Within ML-DFT (r2SCAN), Cu3 Sn1 Y3 (space group Cmmm) is found to have an interband imaginary permittivity ε″ at 0.5 eV of 68.
Within ML-DFT (r2SCAN), Co1 Ge1 Si1 Y1 (space group Cmcm) is found to have a Poisson's ratio σ of 0.290.
Ru2AgScO6 (space group R3) was studied in ML-r2SCAN+U, where its single-crystal elastic constant C11 equals 289 GPa.
Within ML-DFT (r2SCAN), La2 S1 Zr8 (space group C2/m) is found to have an interband imaginary permittivity ε″ at 2 eV of 23.1.
Cu5 Ir2 Mn1 Ti2 Zr1 (space group P3m1) was studied in ML-DFT (r2SCAN), where its interband imaginary permittivity ε″ at 3 eV equals 19.0.
Within ML-DFT (r2SCAN), Al1 Cu6 Ga2 (space group C2/m) is found to have a quasi-static Q$_{LSPR}$ (−ε$_1$/ε$_2$) at 633 nm of 0.68.
La4MgPd (space group P4/mmm) was studied in ML-DFT (r2SCAN), where its bare Drude plasma energy equals 3.39 eV.
Within ML-DFT (r2SCAN), Ba2 Mg9 Nb1 Y1 (space group P3) is found to have a D$_{calc}$ of 2.97 g cm⁻³.